Compound; Symmetry; Case; Theory; Remark; Result
amorphous Co84In16 oxide; -; -; ML-r²SCAN+rVV10; a learned potential made the glass; ρ 5.98 g/cm^3
tetragonal IrTi2O6; P42/mnm, no. 136; -; ML-r²SCAN+U; -; bulk modulus B0 255 GPa
LiMgPS4; I-4; -; ML-r²SCAN and r²SCAN+rVV10; -; εs 6.29
orthorhombic NaGaOS(010); Cmc21, no. 36; from the bulk band edges; ML-r²SCAN; -; valence band maximum below the vacuum level 5.87 eV
CaSnO2S; P4mm; -; ML-HSE; -; high-frequency dielectric constant ε∞ 4.24
Au in Pt at 850 K; -; -; ML-r²SCAN; -; Gibbs energy of GB segregation -0.14 eV
GaNb gate on SiO2; -; -; ML-r²SCAN; a learned potential made the glass; ideal work of separation with unrelaxed surfaces 0.35 J m-2
monoclinic CoGeSe; P21, no. 4; -; ML-HSE; -; εs 31.0